Rough figures, taken from calculations and perturbed at random

When a complex of N substituting for B and the Si-on-B substitution at nearest-neighbour separation in hexagonal BN is calculated with approximate HSE06, the distance of the +2/+1 level below the conduction band is 4.58 eV.
We ran approximate HSE06 on Nb on the Zr sublattice paired with a single H interstitial at nearest-neighbour distance in monoclinic ZrO2 and found that its ε(+2/+1) measured down from the conduction band edge is 1.63 eV.
We ran approximate HSE06 on a complex of Ga replacing a Si atom and an extra, interstitial Fe atom in diamond cubic Si (space group Fd-3m) and found that its +1/0 level below the conduction band minimum is 0.72 eV.
We ran approximate HSE06 on the nearest-neighbour configuration of a single Ca atom replacing Al and a vacant Al site in wurtzite AlN (remark: Ca_Al–v_Al(+1) can rearrange into a lower defect; the host may rearrange around Ca_Al–v_Al(+1); the host may rearrange around Ca_Al–v_Al(0); Ca_Al–v_Al can rearrange into a lower defect) and found that its +1/0 thermodynamic level below the CBM is 4.84 eV.
We ran approximate HSE06 on the Li_i defect immediately neighbouring one La atom in place of a host Hf atom in monoclinic HfO2 (remark: some electrons of La_Hf–Li_i(-1) may be the host's own) and found that its charge transition level (0/-1) below the conduction band minimum is 0.17 eV.
We ran approximate HSE06 on the first-neighbour pair formed by W at a site normally held by Hf and Mg occupying one Hf site in HfZrO4 (space group Pc) (an ordered alloy) (remark: the host may rearrange around Mg_Hf–W_Hf(+2)) and found that its +2/+1 transition level relative to the CBM (downward) is 4.64 eV.
We ran approximate HSE06 on P occupying one Si site with the N-on-O substitution as its nearest neighbour in zircon (ZrSiO4) and found that its +2/+1 level below the conduction band minimum is 4.89 eV.
We ran approximate HSE06 on a nearest-neighbor pair of a Li atom at an interstitial site and C at an O site in α-quartz SiO2 and found that its depth of the 0/-1 level below the CBM is 3.57 eV.